Estimates for ideal, clean interfaces

At the estimated r2SCAN+rVV10 level, a Ba (110)/NaTaO<sub>3</sub> (010) stack (remark: this method failed a lab check: a work of adhesion's change between two substrates) shows a work of interfacial separation per unit area of 0.99 J/m².

At the estimated r2SCAN+rVV10 level, orthorhombic Ru<sub>2</sub>Si (010) covered by orthorhombic ScGe (111) shows an interface separation energy of 3.22 J/m².

According to estimated r2SCAN+rVV10, Fm-3m BaSe(100) on P4/nmm SrHBr(001) has an interface separation energy of 0.22 J/m².

According to estimated r2SCAN+rVV10, Fm-3m Ni(110) on Fm-3m Cu(111) has an interface separation energy of 3.48 J/m².